| compound | space group | theory | remark | result |
|---|---|---|---|---|
| orthorhombic Ru₂Si(010) contact to cubic GaP(110) | - | ML-r2SCAN+rVV10 with HSE06 band edges | this method failed a lab check | p-type Schottky barrier height 1.08 eV |
| RbNa2MgH5 | Immm | ML-r2SCAN + SOC | - | CB spin-splitting coefficient α 0.0000 eV Å |